{"formula": "Cd2SeTe(001) with an YRh overlayer", "xc": "ML-r2SCAN with HSE06 band edges", "remark": "this method failed a lab check", "n-type barrier height [eV]": -0.27}
{"formula": "VRh3 on InP(110)", "xc": "ML-r2SCAN with HSE06 band edges", "remark": "this method failed a lab check", "n-type barrier height [eV]": 0.41}
{"formula": "InGaAs2(001) with a MgZr overlayer", "xc": "ML-r2SCAN with HSE06 band edges", "remark": "this method failed a lab check", "n-type barrier height [eV]": -0.28}
{"formula": "Ti3Pt5 on Ge(111)", "xc": "ML-r2SCAN with HSE06 band edges", "remark": "this method failed a lab check", "n-type barrier height [eV]": 0.60}
{"formula": "Si(100) with a Hf5Si3 overlayer, with segregated P", "xc": "ML-r2SCAN with HSE06 band edges", "remark": "this method failed a lab check", "n-type barrier height [eV]": 0.29}
{"formula": "PtCoO2 on 3C-SiC(110)", "xc": "ML-r2SCAN with HSE06 band edges", "remark": "this method failed a lab check", "n-type barrier height [eV]": 0.40}
{"formula": "GaAs(100) with a PdZn overlayer", "xc": "ML-r2SCAN with HSE06 band edges", "remark": "this method failed a lab check", "n-type barrier height [eV]": 0.67}
{"formula": "3C-SiC(100) with a Pt7Cu overlayer", "xc": "ML-r2SCAN with HSE06 band edges", "remark": "this method failed a lab check", "n-type barrier height [eV]": 0.73}
{"formula": "ZrSi2 on AlGaN2(0001)", "xc": "ML-r2SCAN with HSE06 band edges", "remark": "this method failed a lab check", "n-type barrier height [eV]": 1.11}
{"formula": "AlN(10-10) with a ScIr overlayer", "xc": "ML-r2SCAN with HSE06 band edges", "remark": "this method failed a lab check", "n-type barrier height [eV]": 2.49}
{"formula": "4H-SiC(000-1) with a ScGe overlayer", "xc": "ML-r2SCAN with HSE06 band edges", "remark": "this method failed a lab check", "n-type barrier height [eV]": 1.50}
{"formula": "BP(001) with a NiGe overlayer", "xc": "ML-r2SCAN with HSE06 band edges", "remark": "this method failed a lab check", "n-type barrier height [eV]": 1.24}